Machine-learning estimates, not calculations

ML-estimated r²SCAN+rVV10 run on Pnma IrGe(001) on P6/mmm TiB2(10-11) finished: work per unit area to separate the interface into two free surfaces = 3.18 J/m^2
ML-estimated r²SCAN+rVV10 run on Pb(100)/SrRuO3(010) finished: work per unit area to separate the interface into two free surfaces = 1.37 J/m^2
ML-estimated r²SCAN+rVV10 run on hexagonal Co(0001)/VNi3(101) finished: work per unit area to separate the interface into two free surfaces = 5.05 J/m^2
ML-estimated r²SCAN+rVV10 run on P-3m1 MgBe2N2(10-11) on C2/m ZnV2O6(001) finished: work per unit area to separate the interface into two free surfaces = 1.24 J/m^2
ML-estimated r²SCAN+rVV10 run on Ti5Si3(10-10)/KI(100) (remark: this method failed a lab check: work of separation) finished: work per unit area to separate the interface into two free surfaces = 0.54 J/m^2
ML-estimated r²SCAN+rVV10 run on Pb(001)/MgTiO3(0001) (remark: this method failed a lab check: a work of adhesion's change between two substrates) finished: reversible work per unit area to separate the interface into two free surfaces = 0.5 J/m^2
ML-estimated r²SCAN+rVV10 run on PtGe2(101)/RuTe2(110) (remark: this method failed a lab check: work of separation) finished: work per unit area to separate the interface into two free surfaces = 1.43 J/m^2
ML-estimated r²SCAN+rVV10 run on KH(100)/AlInAs2(100) [zincblende (110)] finished: work per unit area to separate the interface into two free surfaces = 0.46 J/m^2